## monolayer InSe on RuO2(110)
ML-r²SCAN+rVV10 with HSE06 band edges results
remark: this method failed a lab check
n-type SBH: 1.15 eV

## Imm2 Cu2SnTe3(010) on P63/m Si3N4(0001)
ML-r²SCAN+rVV10 with HSE06 band edges results
remark: this method failed a lab check
n-type SBH: 4.50 eV

## orthorhombic BFe(211) surface (space group Pnma, #62)
ML-r2SCAN results
workfunction: 4.88 eV

## KBr(001) (rock salt structure) with a Cu(001) overlayer
ML-r²SCAN+rVV10 with HSE06 band edges results
n-type SBH: 2.13 eV

## hexagonal GaLu3(10-10) surface (space group P63/mmc, #194)
ML-r2SCAN results
specific surface energy: 1.09 J m⁻²

## tetragonal Cu2S4TeZn (space group I-42m, #121)
ML-r2SCAN results
r2SCAN-calculated ε_inf: 11.3

## rhombohedral HoNaS2 (space group R-3m, #166)
ML-r2SCAN results
high-frequency relative permittivity: 4.79

## orthorhombic AgCd2Se4Tl (space group Pmn21, #31), Se antisite on the Tl site
ML-HSE06 results
remark: further charges may be stable
transition level ε(+/0) measured from the VBM: 0.47 eV

## InP(110)/rhombohedral GeTe(11-20) stack
ML-r²SCAN+rVV10 results
remark: this method failed a lab check
work of separation: 0.87 J m⁻²

## cubic C8CaMg15 (space group F-43m, #216)
ML-r2SCAN results
r2SCAN-calculated ε_inf: 9.2

## orthorhombic Bi2CaS6Zr (space group Fdd2, #43), Ca-site vacancy, defect formation energy minimized over growth conditions
ML-r²SCAN with HSE06 band edges results
remark: further charges may be stable
formation energy ΔEf with the Fermi level at the center of the bandgap: 0.72 eV

## triclinic Na3SnTe3(011) surface (space group P-1, #2)
ML-r²SCAN+rVV10 results
ionization potential (IP): 4.53 eV

## Al2O3–crystalline HfPtC2 interface
ML-r2SCAN results
remark: a learned potential made the glass; this method failed a lab check
Φm,eff: 4.38 eV

## trigonal ClGaS2Zn(0001) surface (space group P-3m1, #164)
ML-BEEF-vdW, on RPBE's structures results
ΔE_CO* (BEEF-vdW): -0.05 eV

## ZnMo2O3(PO4)(P2O7) (space group Cc)
ML-HSE06 results
estimated band-gap energy: 2.10 eV

## hexagonal GaN (space group P63mc, #186), C-for-N substitution
an ML model of the study of a defect (r²SCAN+rVV10, against HSE06's band edges) results
remark: further charges may be stable
ΔEf of the defect at midgap under optimal growth conditions for its formation: 1.94 eV

## AuGa2/Si(001) interface, with Hf segregation
ML-r²SCAN with HSE06 band edges results
remark: this method failed a lab check
n-type SBH: 0.42 eV

## SiO2(001) [P41212]/FeAl6(001) stack
ML-r²SCAN+rVV10 results
remark: this method failed a lab check
work of separation: 2.13 J m⁻²

## cubic AgMg2Sc(110) surface (space group Fm-3m, #225)
ML-RPBE results
specific surface energy: 0.86 J m⁻²

## NbGe2(0001)/RbTmS2(0001) stack
ML-r²SCAN+rVV10 results
remark: this method failed a lab check
work of separation: 0.33 J m⁻²

## AsTeS glass (atomic ratio As:Te:S = 9:42:49)
ML-r²SCAN+rVV10 results
remark: a learned potential made the glass
energy of formation from the elements: 0.11 eV per atom

## hexagonal La (space group P63/mmc, #194), isolated Mg solute atom
ML-r2SCAN results
E_sol relative to the pure solute element: -0.10 eV

## NiTaBP glass (atomic ratio Ni:Ta:B:P = 45:4:20:31)
ML-r2SCAN results
remark: a learned potential made the glass
dens.: 6.48 g/cm^3

## Pnma CaSc2O4(100) on P3221 SiO2(10-10)
ML-r²SCAN+rVV10 results
remark: this method failed a lab check
work of separation: 2.37 J m⁻²